formula & space group & theory & remark & result \\
\hline
Sr2Mg2As3 & Pmmn & ML-r2SCAN+rVV10 & without LO-TO splitting & maximum zone-center phonon frequency (no LO-TO splitting) 320 cm-1 \\
Zn$_{2}$TaN$_{3}$(20$\bar{2}$1) surface & P6$_{3}$mc, #186 & ML-r²SCAN & - & ionization potential (IP) 5.17 eV \\